Machine-learning estimates, not calculations

We ran ML-estimated HSE06 on the (S_C + As_C) complex in 3C-carborundum (#216) and found that its pairing energy for (As_C-S_C)[+1] formed from As_C[+1] + S_C[+2] + 2 e⁻ (isolated defects minus complex) is -0.47 eV.
We ran estimated HSE06 on the (Ga_Si + Cr_Ge) complex in zinc-blende SiGe (modeled as an ordered alloy) (remark: shallow levels aren't counted) and found that its transition level ε(-1/+1) measured from the VBM is 0.49 eV.
We ran ML-HSE06 on the (Sb_Al + Cd_Al) complex in aluminium nitride (remark: shallow levels aren't counted) and found that its transition level ε(-1/+1) measured from the VBM is 4.06 eV.
When the (Ca_Al + B_Al) complex in α-aluminium oxide (#167) is calculated with ML-predicted HSE06, the pairing energy for Fermi energy at the valence band edge (isolated defects minus complex) is 0.25 eV.